Predictions of a model fitted to DFT for real and hypothetical materials (not calculations):

With ML-r2SCAN with HSE06 band edges, we obtain for an interstitial H atom (H_i) in HfNb3O6 (R-3) (in the growth limit that most favours this defect) (remark: further charges may be stable) a defect formation enthalpy with the Fermi energy at midgap of 0.87 eV.

With ML-r2SCAN+rVV10 with HSE06 band edges, we obtain for interstitial Se (Se_i) in Ba2Se6SnSr2Te3 (R3m) (in the growth limit that most favours this defect) (remark: further charges may be stable) a defect formation enthalpy with the Fermi energy at midgap of 0.82 eV.

With ML-r2SCAN with HSE06 band edges, we obtain for an interstitial P atom (P_i) in BaMgF4 (barium magnesium fluoride) (Cmc21) (in the growth limit that most favours this defect) (remark: further charges may be stable) a defect formation enthalpy with the Fermi energy at midgap of 3.70 eV.

Calculations on an interstitial H atom (H_i) in Cu2GeS3 (copper germanium sulfide) (Cc) with an ML model of the study of a defect (r2SCAN, against HSE06's band edges) (remark: further charges may be stable) yield a formation energy of the defect with the Fermi level at mid-gap, under growth conditions that favour it of 1.68 eV.

With ML-r2SCAN+rVV10 with HSE06 band edges, we obtain for Pr on Y's site in Y2O3 (P-1) (in the growth that favours it most) (remark: further charges may be stable) a defect formation enthalpy with the Fermi energy at midgap of 0.41 eV.

With ML-r2SCAN with HSE06 band edges, we obtain for a substitutional Cu impurity at the Cr site (CuCr) in Ag2CrGaS2Se2 (C2) (in the growth limit that most favours this defect) (remark: further charges may be stable) a defect formation enthalpy with the Fermi energy at midgap of 0.67 eV.

With ML-r2SCAN with HSE06 band edges, we obtain for a substitutional N impurity at the Si site (NSi) in SiO2 (silica) (Cc) (in the growth limit that most favours this defect) (remark: further charges may be stable) a defect formation enthalpy with the Fermi energy at midgap of 6.47 eV.

Calculations on an interstitial Zr atom (Zr_i) in CaMg2N2 (calcium magnesium nitride) (P-3m1) (in the growth limit that most favours this defect) with ML-r2SCAN with HSE06 band edges (remark: further charges may be stable) yield a defect formation enthalpy with the Fermi energy at midgap of 4.18 eV.

With ML-r2SCAN with HSE06 band edges, we obtain for Cl on O's site in AlGeO3 (P-31m) (in the growth that favours it most) (remark: further charges may be stable) a defect formation enthalpy with the Fermi energy at midgap of 1.91 eV.

Calculations on an O monovacancy (VO) in Y2O2S (yttrium oxysulphide) (I4/mmm) (in the growth limit that most favours this defect) with ML-r2SCAN with HSE06 band edges (remark: further charges may be stable) yield a defect formation enthalpy with the Fermi energy at midgap of -0.82 eV.

Calculations on interstitial I (I_i) in SmOI (samarium oxyiodide) (P4/nmm) (in the growth limit that most favours this defect) with ML-r2SCAN with HSE06 band edges (remark: further charges may be stable) yield a defect formation enthalpy with the Fermi energy at midgap of 4.12 eV.

With ML-r2SCAN+rVV10 with HSE06 band edges, we obtain for a substitutional K impurity at the Ba site (KBa) in Ag2BaS3SeSn (P1) (in the growth limit that most favours this defect) (remark: further charges may be stable) a defect formation enthalpy with the Fermi energy at midgap of -0.60 eV.